According to ML-r2SCAN meta-GGA, CuCr5Se8 (F-43m) has a spin polarisation of the current of 95 %.
According to ML-r2SCAN meta-GGA, Ca12Cu5N (Immm) has a spin polarisation of the current of -5 %.